# Properties predicted by machine learning for known or invented materials (not simulated directly)

Calculations on orthorhombic ordered BaSe0.8S0.2 (Immm) with ML-r2SCAN+rVV10 yield an estimated band gap volume deformation potential of 1.6 eV. With ML-r²SCAN, we obtain for monoclinic TlZnPO4 (P2_1) an estimated band gap volume deformation potential of 0.0 eV. With ML-r²SCAN, we obtain for orthorhombic Tl2NCl3 (Ibam) an estimated band gap volume deformation potential of 3.2 eV. With ML-r²SCAN, we obtain for monoclinic ScGa2SiTe4Au3 (C2) an estimated band gap volume deformation potential of 1.8 eV.